Estimates for ideal, clean interfaces

Within ML-estimated r²SCAN+rVV10, P4/mmm MnAl(001) on P63/mcm Sc5Si3(10-10) is found to have a work of separation of 3.19 J/m^2. Im-3m W(110) on F-43m CuBr(111)A was studied in ML-estimated r²SCAN+rVV10 (remark: this method failed a lab check: work of separation), where its work of separation equals 1.72 J/m^2. Pd(110) [Fm-3m] on top of HfRu(110) [Pm-3m] was studied in ML-estimated r²SCAN+rVV10, where its work of separation equals 4.55 J/m^2. Within ML-estimated r²SCAN+rVV10, ThIr5(10-10) [P6/mmm] on top of NiSb(0001) [P63/mmc] is found to have a work of separation of 3.7 J/m^2. ScAlCO(01-12) [R-3m] on top of Bi2S3(100) [Pnma] was studied in ML-estimated r²SCAN+rVV10, where its work of separation equals 0.61 J/m^2. Within ML-estimated r²SCAN+rVV10, YPt2(110) [Fd-3m] on top of BaSiN2(010) [Cmce] (remark: this method failed a lab check: work of separation) is found to have a work of separation of 1.59 J/m^2. Bi(0001) [R-3m] on top of Sr3GaN3(0001) [P63/m] was studied in ML-estimated r²SCAN+rVV10 (remark: this method failed a lab check: work of separation), where its work of separation equals 0.59 J/m^2. MgSiAs2(101) [I-42d] on top of CdS(110) [F-43m] was studied in ML-estimated r²SCAN+rVV10, where its work of separation equals 0.93 J/m^2.